# Predictions of a model fitted to DFT for materials that may not exist

Task: estimate the ML-r2SCAN+rVV10 result for amorphous Mo74Si26 oxide (remark: a learned potential made the glass).
Answer: Young's modulus 42.4 GPa